Estimated by a model fitted to DFT

According to estimated HSE06, the antimony-cadmium pair (Sb_Ge–Cd_Ge) in rutile GeO2 [#136] (remark: shallow levels aren't counted) has a transition level above valence band (+1/0) of 0.47 eV.
At the estimated HSE06 level, Mo on Sn's site next to Sb on Sn's site in rutile SnO2 [P42/mnm] shows a binding energy (positive if they attract) (Mo_Sn(+2) + Sb_Sn(+1) → Mo_Sn–Sb_Sn(+3)) of -0.67 eV.
At the surrogate HSE06 level, Ge on Si's site next to Pd on Si's site in 4H-SiC [P63mc] shows a binding energy (positive if they attract) (between neutral defects) of -0.02 eV.
According to ML-predicted HSE06, the vacancy-iodine pair (v_O–I_O) in sapphire (Al2O3) has a binding energy (positive if they attract) (I_O(+1) + v_O(+1) → I_O–v_O(+2)) of 0.65 eV.
According to ML-HSE06, interstitial C next to interstitial Mn in monoclinic HfO2 [P21/c] (remark: shallow levels aren't counted) has a transition level above valence band (+3/+1) of 2.48 eV.
At the estimated HSE06 level, P migration by the interstitial mechanism in ZnSe [F-43m] (zinc-blende, charge +1) shows a migration barrier of 0.79 eV.
At the ML-estimated HSE06 level, Mo_i migration in tetragonal ZrO2 (+6 charge state) shows a migration barrier of 2.54 eV.
According to ML-HSE06, the molybdenum-lithium pair (Mo_Ga–Li_Ga) in alpha-GaN (remark: shallow levels aren't counted) has a transition level above valence band (0/-1) of 2.44 eV.
At the ML-predicted HSE06 level, the vacancy-tellurium pair (v_Si–Te_O) in α-quartz SiO2 shows a binding energy (positive if they attract) (between neutral defects) of 8.18 eV.
At the surrogate HSE06 level, a vanadium interstitial neighboring an oxygen interstitial in Si-I shows a binding energy (positive if they attract) (Fermi level at the valence band's top) of 0.58 eV.
At the surrogate HSE06 level, the yttrium-scandium pair (Y_Ga–Sc_Ga) in β-Ga2O3 [#12] shows a binding energy (positive if they attract) (Sc_Ga(0) + Y_Ga(0) → Sc_Ga–Y_Ga(0)) of 0.05 eV.
At the surrogate HSE06 level, the strontium-strontium pair (Sr_In–Sr_In) in ZB InP shows a binding energy (positive if they attract) (between neutral defects) of 0.59 eV.
According to ML-HSE06, the chromium-silicon pair (Cr_i–Si_Zr) in ordered Hf0.5Zr0.5O2 [#7] (ordered alloy) (remark: shallow levels aren't counted) has a transition level below conduction band (+2/+1) of 2.5 eV.
At the ML-predicted HSE06 level, Y on Si's site next to interstitial C in HfSiO4 [I41/amd] shows a binding energy (positive if they attract) (Fermi level at mid-gap) of 0.97 eV.
At the ML-predicted HSE06 level, Pd_i migration in fluorite-type CaF2 (+2 charge state) shows a migration barrier of 2.17 eV.
According to ML-predicted HSE06, the silicon-calcium pair (Si_N–Ca_Si) in β-Si3N4 [#176] (remark: shallow levels aren't counted) has a transition level above valence band (0/-1) of 2.97 eV.
According to surrogate r2SCAN, Ta_i migration in bixbyite In2O3 (+2 charge state) has a migration barrier of 1.72 eV.
According to ML-predicted HSE06, As_i migration in zincblende GaP (+1 charge state) has a migration barrier of 0.65 eV.
At the ML-predicted HSE06 level, the oxygen-iron pair (O_N–Fe_Si) in sinoite (Si2N2O) shows a binding energy (positive if they attract) (between neutral defects) of 5.24 eV.
According to ML-HSE06, I migration by the interstitial mechanism in InGaAs2 [P-4m2] (ordered zinc-blende, charge -1) has a migration barrier of 0.79 eV.
At the ML-predicted r2SCAN level, Au migration by the interstitial mechanism in LaAlO3 [R-3c] (rhombohedral, charge -1) shows a migration barrier of 1.07 eV.
At the estimated HSE06 level, F migration by the vacancy mechanism in SrTiO3 [I4/mcm] (tetragonal, on O's site, paired with a vacancy of O, charge +1) shows a migration barrier of 1.81 eV.
According to surrogate HSE06, Cd on Sc's site next to Y on Sc's site in cubic Sc2O3 [Ia-3] (remark: shallow levels aren't counted) has a transition level below conduction band (0/-1) of 4.69 eV.
According to ML-HSE06, the sulfur-nitrogen pair (S_O–N_O) in hexagonal La2O3 (remark: shallow levels aren't counted) has a transition level above valence band (+7/+5) of 1.2 eV.
At the ML-predicted HSE06 level, the carbon-carbon pair (C_i–C_Al) in 2H-AlN shows a binding energy (positive if they attract) (C_Al(+1) + C_i(+1) → C_Al–C_i(+2)) of 2.49 eV.
At the estimated HSE06 level, the nitrogen-fluorine pair (N_i–F_i) in diamond (C) shows a binding energy (positive if they attract) (F_i(-1) + N_i(0) → F_i–N_i(-1)) of 1.11 eV.
At the estimated r2SCAN level, vacancy-assisted diffusion of substitutional bromine on cobalt sites in hcp Co shows a migration barrier of 0.88 eV.
At the surrogate HSE06 level, the iron-carbon pair (Fe_i–C_Ge) in diamond-cubic Ge shows a binding energy (positive if they attract) (C_Ge(0) + Fe_i(+1) → C_Ge–Fe_i(+1)) of 0.1 eV.
According to surrogate r2SCAN, C migration by the interstitial mechanism in ZnO [P63mc] (wurtzite, charge 0) has a migration barrier of 1.58 eV.
At the estimated HSE06 level, the tantalum-copper pair (Ta_Ga–Cu_Ga) in cubic GaAs (remark: shallow levels aren't counted) shows a transition level above valence band (+1/0) of 0.02 eV.
According to ML-HSE06, Zr_i migration in zincblende BAs (+2 charge state) has a migration barrier of 2.39 eV.
According to ML-r2SCAN, vacancy-assisted diffusion of substitutional hafnium on ruthenium sites in hcp Ru has a migration barrier of 2.53 eV.